Machine-learning estimates for known or invented materials:

* AgMg(110) on a TiO2-ended strontium titanate (001) substrate: ML-r²SCAN+rVV10 (remark: this method failed a lab check) wetting angle θ 77 degrees
* bismuth(0001) on an yttrium fluoride (010) substrate: ML-r²SCAN+rVV10 (remark: this method failed a lab check) wetting angle θ 106 degrees
* nickel(111) on a diplatinum silicide (100) substrate: ML-r²SCAN+rVV10 (remark: this method failed a lab check) wetting angle θ 62 degrees
* antimony(0001) on an Al-ended Nb<sub>2</sub>AlC(0001) substrate: ML-r²SCAN+rVV10 (remark: this method failed a lab check) wetting angle θ 0 degrees
* hafnium(0001) on a beryllium aluminate (100) substrate: ML-r²SCAN+rVV10 (remark: this method failed a lab check) wetting angle θ 90 degrees
* Tl(0001) on Ta2C(0001) (anti-CdI2 structure): ML-r²SCAN+rVV10 (remark: this method failed a lab check) wetting angle θ 0 degrees
* titanium nitride (001) on a lead tungstate (101) substrate: ML-r²SCAN+rVV10 (remark: this method failed a lab check) wetting angle θ 124 degrees
* cerium(111) on a tungsten disilicide (101) substrate: ML-r²SCAN+rVV10 (remark: this method failed a lab check) wetting angle θ 1 degrees
* nickel monoaluminide (110) on a N-ended Ti<sub>3</sub>AlN(111) substrate: ML-r²SCAN+rVV10 (remark: this method failed a lab check) wetting angle θ 56 degrees
* Tl(0001) on O-ended PdCoO2(0001) (delafossite structure): ML-r²SCAN+rVV10 (remark: this method failed a lab check) wetting angle θ 0 degrees
* aluminum(111) on a SnO2-ended barium stannate (001) substrate: ML-r²SCAN+rVV10 (remark: this method failed a lab check) wetting angle θ 25 degrees
* cobalt(0001) on an Al-ended titanium aluminum carbide 312 (0001) substrate: ML-r²SCAN+rVV10 (remark: this method failed a lab check) wetting angle θ 59 degrees
* ruthenium(0001) on a Ru-ended ruthenium monosilicide (111) substrate: ML-r²SCAN+rVV10 (remark: this method failed a lab check) wetting angle θ 72 degrees
* cobalt aluminide (110) on an yttrium oxyfluoride (0001) substrate: ML-r²SCAN+rVV10 (remark: this method failed a lab check) wetting angle θ 148 degrees
* copper(111) on an yttrium monosilicide (010) substrate: ML-r²SCAN+rVV10 (remark: this method failed a lab check) wetting angle θ 73 degrees
* CuAu(101) on a Ga-ended Ti<sub>2</sub>GaC(0001) substrate: ML-r²SCAN+rVV10 (remark: this method failed a lab check) wetting angle θ 19 degrees
* V(110) on Nb-ended Nb2AlC(0001) (211 MAX structure): ML-r²SCAN+rVV10 (remark: this method failed a lab check) wetting angle θ 44 degrees
* La(001) on YF3(111) (β-YF3 structure): ML-r²SCAN+rVV10 (remark: this method failed a lab check) wetting angle θ 82 degrees
* Cd(0001) on MgAl2O4(001) (spinel structure): ML-r²SCAN+rVV10 (remark: this method failed a lab check) wetting angle θ 91 degrees
* barium(110) on a TiO2-ended barium titanate (001) substrate: ML-r²SCAN+rVV10 (remark: this method failed a lab check) wetting angle θ 0 degrees
* Co(0001) on CaO(110) (rock salt structure): ML-r²SCAN+rVV10 (remark: this method failed a lab check) wetting angle θ 110 degrees
* Pt<sub>3</sub>Sn(111) on a N-ended ditantalum nitride (0001) substrate: ML-r²SCAN+rVV10 (remark: this method failed a lab check) wetting angle θ 89 degrees
* Hf(0001) on NaF(001) (rock salt structure): ML-r²SCAN+rVV10 (remark: this method failed a lab check) wetting angle θ 139 degrees
* TiN(001) on Ta2Si(112) (CuAl2 structure): ML-r²SCAN+rVV10 (remark: this method failed a lab check) wetting angle θ 68 degrees